Estimates only: a machine-learned model predicted what each named method would give, and no value below is a calculation or measurement. Some random noise has been added.

The ML-estimated r2SCAN number for the relaxed work of separation (cost per unit area of detaching the film, with the impurity on the more favourable face) of Si-ended FeSi-type CoSi(111) covered first with O at an areal density of 13.1 nm^-2 and then with Mo(110) (remark: not checked against measurements) is 0.9 J/m2.
For Bi(0001) in contact with Al-ended 211 MAX-type Nb2AlC(0001) across an interface containing H impurities at 1.0e15 cm⁻² (remark: this method has passed no lab check, and failed one on pairs that react), ML-estimated r2SCAN+rVV10 gives the interfacial work of separation as 0.62 J/m2.
Result for Na(110)/rock salt-type TaN(001) with H at a coverage of 1.56 ML between film and substrate (remark: this method has passed no lab check, and failed one on pairs that react), ML-estimated r2SCAN+rVV10 level, relaxed separation energy per unit area: 2.20 J/m².
ML-estimated r2SCAN work of separation (relaxed separated slabs minus the joined interface, per unit area, with the impurity on its preferred side) for Cu(111) on LaScO3(100) (orthorhombic perovskite structure) with O at a coverage of 0.46 ML trapped beneath the film (remark: not checked against measurements): about 1.4 J/m².
For the Zn(0001)/CrB-type NbB(111) interface with 1/4 ML of Cl (remark: this method has passed no lab check, and failed one on pairs that react), ML-estimated r2SCAN+rVV10 gives the relaxed interfacial work of separation as about 0.8 J/m².
The ML-estimated r2SCAN number for the separation energy per unit area (after relaxation, impurity kept on the side that minimizes the energy) of the Ni(111)-on-HfO2(001) (baddeleyite structure) interface carrying 13.9 atoms/nm² of F (remark: not checked against measurements) is about 0.9 J/m².
The predicted work of separation after relaxation for the Ni(111)/RuO2(110) (rutile structure) interface with 8.9 atoms of B per square nanometre (remark: this method has passed no lab check, and failed one on pairs that react), using ML-estimated r2SCAN+rVV10, is 3.5 J/m².
